Machine-learning estimates for possibly hypothetical materials

Calculations on Te-site Se in Cu2MgSnTe4 (I-42m) with ML-hybrid DFT (HSE06) (remark: further charges may be stable) yield a transition level above valence band (0/-1) of 1.26 eV.

Calculations on an InN (10-10) [P63mc]/Ca2Ge (001) [Pnma] stack with ML-r²SCAN+rVV10 with HSE06 band edges yield a valence offset (film less substrate) of -1.51 eV.

With ML-DFT (r2SCAN), we obtain for Sr2Mn2O4Te (Pnma) a hole mass of 0.98 m_e.

With ML-DFT (r2SCAN), we obtain for the (100) surface plane of Si3B4 (P1) a work function of 4.88 eV.

With ML-r²SCAN+rVV10, we obtain for Pm-3m BaNbO3(111) on R-3m RbNdSe2(0001) (remark: this method failed a lab check) a work of separation of 0.31 J/m².

With ML-r²SCAN+rVV10, we obtain for ZrGeTe4 (010) [Cmc21] deposited on CoGe (100) [C2/m], fit 4 (remark: this method failed a lab check) a work of separation of 1.02 J/m².

Calculations on Ho2Ga8CoReSi2 (P4/mmm) with ML-DFT (r2SCAN) yield a shear modulus of 60 GPa.

With ML-DFT (r2SCAN), we obtain for HfScInC (P-3m1) a predicted band gap of 0.00 eV.

With ML-r²SCAN+rVV10, we obtain for Rh(001) on TaN-ended TaN(11−21) (ε-TaN structure) (remark: this method failed a lab check) a work of separation of 4.23 J/m².

With ML-DFT-PBEsol, we obtain for the (10-12) surface plane of Hf3MoC4 (P63/mmc) a work function of 3.86 eV.

Calculations on ScP on InAlAs2(110) with ML-DFT (r2SCAN) yield an interface energy of 0.67 J/m².

With ML-DFT (r2SCAN), we obtain for MnNi4Pt4 (I4/mmm) a shear modulus of 92 GPa.

Calculations on TiMnRuAs (F-43m) with ML-DFT (r2SCAN) yield a plasma frequency of 1.01 eV.

Calculations on CoMo2S4 (C2/m) with ML-DFT (r2SCAN) yield a predicted band gap of 0.00 eV.

Calculations on barium aluminate (P63/mcm) with ML-DFT (r2SCAN) yield a shear modulus of 44.4 GPa.

Calculations on Ba2TeBr2 (Pnma) with ML-DFT (r2SCAN) yield an electronic permittivity by r2SCAN of 4.24.